Estimated by a model fitted to DFT

When a SrTiO3 (100)/Cu2CdSnTe4 (001) junction is calculated with surrogate r²SCAN+rVV10, the work of separation (WoS) is 0.62 J/m^2.